We used a machine-learned model to estimate what the named method would give for every value below; these are not calculations or measurements. Some random noise has been added.

With the ML-estimated HSE06 functional, the binding energy (neutral pair relative to its separate neutral parts, positive if bound) for Bi at a site normally held by Si with one Zn atom in an interstitial position as its nearest neighbour in SiGe, ordered as zinc blende (the real alloy is random) works out to 0.4 eV.
The segregation energy (best interface site versus semiconductor bulk, negative values favour pile-up) obtained with ML-estimated r2SCAN for a single Hf interstitial placed at the NiP-on-Si(110) interface (remark: an idealized interface) is -3.6 eV.
The ML-estimated r2SCAN result for the segregation energy (minimum dopant energy over interface sites minus its energy within the semiconductor) of Al substituting for Si at the boundary between Si(111) and a film of Sr (remark: an idealized interface) is -1.6 eV.
Note that the ML-estimated HSE06 pair binding energy (neutral charge states, negative if unbound) for the Zn_i defect as a nearest neighbour of Sc occupying one Ge site in SiGe, ordered as zinc blende (the real alloy is random) is 3.64 eV.
Note that the ML-estimated r2SCAN segregation energy (negative when the best interface site is more stable than a site inside the semiconductor) for an interstitial Nb atom at the boundary between Si(111) and a film of Pt2Ge (remark: an idealized interface) is -1.9 eV.
Here the dopant segregation energy (positive if the dopant prefers the semiconductor interior to every interface site) for the Pd_i defect placed at the IrSi (MnP type)-on-Si(110) interface (remark: an idealized interface) is given by ML-estimated r2SCAN as -1.7 eV.
[ML-estimated HSE06] The pairwise binding energy for a complex of the Al-on-W substitution and the O-on-Se substitution at nearest-neighbour separation in bulk 2H-WSe2 (remark: all defects neutral) is 0.8 eV.
System: the Pd_i defect directly beside one Zn atom in place of a host Ge atom in SiGe, ordered as zinc blende (the real alloy is random); functional: ML-estimated HSE06; defect-pair binding energy (all species neutral, positive for attraction): 1.7 eV.
The ML-estimated r2SCAN data give the impurity-modified work of separation for Ag(111)/W5Si3-type Mo5Si3(101) with 9.6 atoms of Cl per square nanometre between film and substrate (remark: not checked against measurements) as 0.60 J/m2.
Going by ML-estimated HSE06, the neutral-pair binding energy (positive when the pair is more stable than its separate neutral parts) for the 1NN complex of the Ta_i defect with Na on the Ge sublattice in SiGe should be 2.37 eV.
